ML-r²SCAN predicts that Cs2Hf9C12 (C2/m) has a bulk modulus K of 106 GPa.
ML-GGA-PBEsol predicts that SiNi3Sb3Ir (Cmmm) has an electrical resistivity at 300 K of 21.8 μΩ·cm.
ML-r²SCAN predicts that LiHf27Zr26Au54 (P-1) has a predicted bandgap energy of 0.00 eV.
ML-RPBE gives the CrCuCo(110) surface (P4/nmm) a H adsorption energy (RPBE) of -0.53 eV.
ML-r²SCAN+rVV10 gives amorphous Ta2O5-Nb2O5-ZrO2-La2O3 (37.4 mol% ZrO2, 19.5 mol% Nb2O5 and 5.7 mol% La2O3, balance Ta2O5) (remark: a learned potential made the glass) an E-modulus of 92 GPa.
ML-r²SCAN predicts that the ordered TiSe0.5S1.5(011) surface (C2/m) has a work function φ of 5.87 eV.
ML-r²SCAN with HSE06 band edges predicts that a gallium substitutional on magnesium (Ga_Mg) in Mg15CoO16 (P4/mmm) (remark: further charges may be stable) has a trap level E_t − E_v (+/0) of 4.40 eV.
ML-HSE predicts that Mg4Zn9Sn14 (P4/mmm) has a predicted bandgap energy of 0.00 eV.
ML-r²SCAN predicts that HfNb2B4 (Immm) has a plasma energy of 4.05 eV.
ML-r²SCAN gives Zr6Ti4As5N5 (P63/mmc) an average linear thermal expansion coefficient at 300 K of 8.4 ppm/°C.
ML-r²SCAN predicts that the (211) surface of V2Ni9Ag (P4/mmm) has a surface energy of 2.28 J m-2.
ML-r²SCAN gives amorphous Ge40Te33Se22Sb5 (remark: a learned potential made the glass) a static dielectric constant ε_0 of 26.0.